amorphous Zn79N17Ta4 oxide | ML-r2SCAN (remark: a learned potential made the glass) | static dielectric constant: 13.3
In8Ni (space group I4/mmm) | ML-r2SCAN | plasma frequency: 7.24 eV
Ir5GeB2 (space group I4/mcm), (112) surface | an ML model of the study of adsorption in HSE06+D4 (starting from r2SCAN's structures) | adsorption energy of CO by HSE06+D4: -2.49 eV
Sr4MgIn2 (space group R-3m) | ML-r2SCAN | plasma frequency: 2.04 eV
Cs3Tl(GeO3)2 (space group P-3m1) | ML-r2SCAN | hole mass: 1.75 m_e
TaNb3Ga2C2 (space group Pc) | ML-r2SCAN | energy of formation: -0.59 eV per atom
RbInTe2 (space group P-4m2) | ML-r2SCAN | electronic permittivity: 6.42
MgSi2O5 (space group Pmma), temperature: 300 | ML-r2SCAN | mean lattice thermal conductivity with one isotope of each element at 300 K by the Boltzmann equation in r2SCAN: 8.2 W/(m K)
cubic GaSb(110)/orthorhombic AgCuS(110) interface, lattice match 2 | ML-r2SCAN+rVV10 (remark: this method failed a lab check) | work of separation: 0.80 J/m²
C30H34(010) slab (space group P-1) | an ML model of the study of adsorption in HSE06+D4 (starting from r2SCAN's structures) | adsorption energy of Cl by HSE06+D4: 0.06 eV
TiRu/a-HfSiO4 stack | ML-r2SCAN (remark: a learned potential made the glass) | unrelaxed work of separation: 2.26 J/m²
TlH3Br4 (space group R-3c) | ML-r2SCAN | electronic permittivity by r2SCAN: 3.47